Estimates, from a fitted model

# ML-estimated lattice constant a [Å]
Fe0.25Mn0.25Cd0.25In0.17P0.8As0.2Se3 (R-3): 9.19
tetragonal Tm2RuMg4Ge2 (I4/mmm): 8.25
Rb3Yb2Br9 (P63/mmc): 7.82
rhombohedral Sr3LiBe3Au3O9F4 (R3m): 6.098
cubic V3Co0.75Ru0.25 (Pm-3n): 5.119
hexagonal GdPd5 (P6/mmm): 5.074
tetragonal K2MoF6 (P4_2/mnm): 6.073
tetragonal K6Mg2O5 (P4_2/mnm): 6.85
hexagonal Hg3PS4Br (P6_3mc): 7.47
trigonal Ti0.5Hf0.5Se2 (P-3m1): 3.631
rhombohedral KYSe2 (R-3m): 4.179
cubic Cu0.712Au0.178Ge2.6P2.5 (F-43m): 8.89
hexagonal Hf5Pd3 (P6_3/mcm): 6.216
NdAlAu (P-62m): 7.25
hexagonal LaSeAu (P-62m): 5.792
SnCoBi0.6Sm0.4PbO6 (P4mm): 4.853
hexagonal SiGeNi6B (P-62m): 6.296
cubic InCu3 (Pm-3m): 4.039
hexagonal LaIn2Ir3 (P6/mmm): 6.073
tetragonal PrGa3Ni (I4mm): 4.242
Mg3Hf2Al18 (Fd-3m): 9.95
PrSePO (P4/nmm): 4.475
cubic LiTbCd2 (Fm-3m): 6.72
tetragonal Mn2.0425Tm0.1075Ir5B2 (P4/mbm): 10.34
NiSN2 (P63/mmc): 4.502
tetragonal Eu2Ga9CoGe2 (P4/nmm): 6.89
tetragonal La3Cu5B2 (P4/mbm): 6.34
Zn2SnS4 (Fd-3m): 10.66
tetragonal TmZn4 (P4/mbm): 6.52
rhombohedral K4MgAs2 (R-3m): 5.800
tetragonal Mn1.65Zn0.5Ir5B2 (P4/mbm): 10.10
tetragonal Rh2CoAs (I4/mmm): 3.717